Surrogate-model predictions

Q: What does surrogate r²SCAN+rVV10 give for AlB₂(0001)/MgI₂(0001) (remark: this method failed a lab check: work of separation)?
A: The work of interfacial separation is 0.3 J/m^2.

Task: estimate the surrogate r²SCAN+rVV10 result for MnIr(101)/CoPt(101).
Answer: work of interfacial separation 4.57 J/m^2

Q: What does surrogate r²SCAN+rVV10 give for Th₃N₄(0001)/Sr₂ZnN₂(001)?
A: The work of interfacial separation is 0.79 J/m^2.

Task: estimate the surrogate r²SCAN+rVV10 result for ZrAl₃(001)/YSF(101̄0) (remark: this method failed a lab check: work of separation).
Answer: work of interfacial separation 0.78 J/m^2

Task: estimate the surrogate r²SCAN+rVV10 result for the NaF(110) (rock salt structure)/Ag(001) interface (remark: this method failed a lab check: a work of adhesion's change between two substrates).
Answer: work of separation (WoS) 0.49 J/m^2

Q: What does surrogate r²SCAN+rVV10 give for Ra(110)/Al(110)?
A: The work of interfacial separation is 1.26 J/m^2.

Task: estimate the surrogate r²SCAN+rVV10 result for NbSb₂(101̄)/MoB₂(011̄2).
Answer: work of interfacial separation 1.98 J/m^2

Q: What does surrogate r²SCAN+rVV10 give for TmIn₃(100)/Mo(100)?
A: The work of interfacial separation is 3.93 J/m^2.